cubic K2LiSb3O9 [Pn-3], Ti_Li; ML-r2SCAN with HSE06 band edges (remark: further charges may be stable); acceptor ionization energy (0/-): 3.89 eV
monoclinic BaBi2O4 (barium bismuth oxide) [C2/m], Ni_Bi; ML-r2SCAN+rVV10 with HSE06 band edges (remark: further charges may be stable); acceptor ionization energy (0/-): 2.07 eV
Hf3Mn3B4Sb2O18 [P21/c], interstitial O; ML-hybrid DFT (HSE06) (remark: further charges may be stable); acceptor ionization energy (0/-): 1.16 eV
Mg2SnSiP4 [I-4], Al on Si's site; ML-r2SCAN with HSE06 band edges (remark: further charges may be stable); acceptor ionization energy (0/-): 0.22 eV